Surrogate-model predictions

Pm-3m HfRu(110) grown on Pm-3m CoAl(110)
functional: ML-estimated r2SCAN+rVV10
ideal work of separation: 4.39 J m⁻²

Pnma YF3(010) grown on Fm-3m BaSe(100)
functional: ML-estimated r2SCAN+rVV10
ideal work of separation: 0.33 J m⁻²

P21/m NbSe3(001) grown on Fm-3m PbF2(111)
functional: ML-estimated r2SCAN+rVV10
remark: this method failed a lab check: work of separation
ideal work of separation: 0.31 J m⁻²

I4/m Nb4N5(100) grown on R-3m CuGaO2(01-12)
functional: ML-estimated r2SCAN+rVV10
remark: this method failed a lab check: work of separation
ideal work of separation: 1.21 J m⁻²

Pbcn Mo2C(010) grown on P-3m1 Hf2N2S(01-11)
functional: ML-estimated r2SCAN+rVV10
remark: this method failed a lab check: work of separation
ideal work of separation: 2.73 J m⁻²

Pm-3n V3Sb(110) grown on Fm-3m InTe(110)
functional: ML-estimated r2SCAN+rVV10
ideal work of separation: 3.08 J m⁻²

Fm-3m VH2(111) on Im-3m Nb(111)
functional: ML-estimated r2SCAN+rVV10
ideal work of separation: 3.23 J m⁻²

I4/mmm TiH2(101) on Fm-3m CaSe(100)
functional: ML-estimated r2SCAN+rVV10
remark: this method failed a lab check: work of separation
ideal work of separation: 0.54 J m⁻²

P63/mmc Ru(0001) on P63/mmc Hf(10-10)
functional: ML-estimated r2SCAN+rVV10
ideal work of separation: 5.12 J m⁻²

film of Ni(111) on ReB2(10−10) (rhenium diboride structure)
functional: ML-estimated r2SCAN+rVV10
remark: this method has passed no lab check, and failed one on pairs that react
ideal work of separation: 4.78 J m⁻²

Fm-3m Li3Sb(111) grown on R-3m Sr3P2O8(0001)
functional: ML-estimated r2SCAN+rVV10
ideal work of separation: 0.94 J m⁻²

Ce(111) on B-ended MgB2(0001) (aluminium diboride structure)
functional: ML-estimated r2SCAN+rVV10
remark: this method has passed no lab check, and failed one on pairs that react
ideal work of separation: 5.4 J m⁻²